Rough figures, taken from calculations and perturbed at random.

The (0/-) defect level above the top of the valence band obtained with approximate HSE06 hybrid DFT for the (Zn_In + Ga_In) complex in bixbyite In2O3 is about 1.0 eV.
Estimated Ec(YOBr) - Ec(WSi2N4) for YOBr on WSi2N4 (approximate r2SCAN+rVV10 with HSE06 band edges): about 0.87 eV.
For the (Ga_Zr + C_O) complex in monoclinic ZrO2 (P2_1/c, no. 14) (remark: the host may rearrange around C_O–Ga_Zr(+5); C_O–Ga_Zr(+5) may not be converged), we find the approximate r2SCAN meta-GGA metastable (5+/4+) defect level above the top of the valence band to be about 1.63 eV.
For boron substituted for gallium or indium at the interface between In0.5Ga0.5As and the InP(001) substrate (areal density 1.43 × 10¹⁴ cm⁻²), the approximate r2SCAN meta-GGA impurity segregation energy (interface minus bulk InP) is -0.10 eV.
For a system consisting of the AlAsSb (62.5% Sb)/InAsSb (43.75% Sb) heterojunction on a (001) GaSb substrate (remark: a layer has next to no gap), the approximate HSE06 with spin–orbit coupling Ec(InAs0.5625Sb0.4375) - Ec(AlAs0.375Sb0.625) is about -0.85 eV.
In the case of the InF3(01-12)/MgAl2C2(0001) heterojunction, the Ev(InF3) - Ev(MgAl2C2) from approximate r2SCAN+rVV10 with HSE06 band edges is about -5.8 eV.
Our approximate HSE06 hybrid DFT estimate of the E_mig for 3D diffusion for N migration by the vacancy mechanism in AlAs (F-43m, zinc-blende, on As's site, paired with a vacancy of As, charge +1) is 3.09 eV.
Evaluating the work of separation for Nb3Te(100)/YScO3(100) (remark: this method failed a lab check: work of separation) with approximate r2SCAN+rVV10 gives 1.4 J/m^2.
For the energy barrier for migration along [0 0 1] for arsenic interstitial migration in orthorhombic Si2N2O (Cmc2_1, no. 36, singly positive) (remark: At the highest saddle the closed shell isn't the lowest electronic state; If the spin changes on the way, to 2 unpaired electrons, the barrier in r2SCAN could be as low as 0.53 eV; If the spin changes on the way, to 2 unpaired electrons, the barrier in HSE06 could be as low as 0.58 eV), the approximate HSE06 hybrid DFT value is about 1.2 eV.
When N in place of As or P at the interface of In0.5Al0.5As on InP(001) (1.43×10¹⁴ per cm²) is treated with approximate r2SCAN meta-GGA, the impurity segregation energy (interface minus bulk In0.5Al0.5As) is about 0.31 eV.
Property: E_mig for 3D diffusion; system: indium interstitial migration in zinc blende CdTe (F-43m, no. 216, triply positive) (remark: In r2SCAN a form with the displaced host atom further from the guest, or the host further rearranged, lies up to 0.6 eV below the lowest compact form); approximate HSE06 hybrid DFT value: about 1.18 eV.
As for the CaPtF6(12-32)/hexagonal BN(0001) heterojunction, the Ec(CaPtF6) - Ec(BN) with approximate r2SCAN+rVV10 with HSE06 band edges comes out at about -2.50 eV.
Checked the approximate HSE06 hybrid DFT (2-/3-) defect level below the bottom of the conduction band for the (V_W + V_Se) complex in 2H-WSe2 (P6_3/mmc, no. 194) (remark: v_Se–v_W(-3) may not be converged; the host may rearrange around v_Se–v_W(-2)) and got -0.06 eV.
The value we adopt for the approximate r2SCAN+rVV10 with HSE06 band edges n-type SBH of Cmcm Hf3AlN(001) on Pnma LaYO3(100) (remark: this method failed a lab check: a barrier's change between two metals on one substrate) is 1.99 eV.
Within approximate r2SCAN meta-GGA, the Q (diffusion) for vacancy-assisted diffusion of substitutional copper on molybdenum sites in bcc Mo (Im-3m, no. 229) comes to 4.6 eV.
Within the approximate r2SCAN meta-GGA approximation, the pair binding energy (energy cost of separating the pair) for Al_Si (q = -1) + Ti_Hf (q = -1) ⇌ (Al_Si-Ti_Hf) (q = -2) for the (Ti_Hf + Al_Si) complex in tetragonal HfSiO4 (I4_1/amd, no. 141) takes the value about -0.6 eV.
For the (V_O + N_O) complex in bixbyite In2O3, approximate r2SCAN meta-GGA gives the E(d = 4.13 Å) − E(nearest pair) for q = +1 (lowest found) as 0.4 eV.
